Estimated by a model fitted to DFT

Calculations on interstitial C next to interstitial H in monoclinic HfO2 with ML-estimated HSE06 yield an association energy for C_i(+2) + H_i(+1) → C_i–H_i(+3) of 0.29 eV.

Calculations on Fe on the Al sublattice immediately neighbouring Y occupying one Al site in wurtzite AlN with surrogate HSE06 yield a binding energy for all-neutral constituents of 0.09 eV.

With estimated HSE06, we obtain for Li at an interstitial site directly beside the Te-on-N substitution in wurtzite GaN a binding energy (positive if they attract) (Te_N(+1) + Li_i(+1) → Te_N–Li_i(+2)) of -0.18 eV.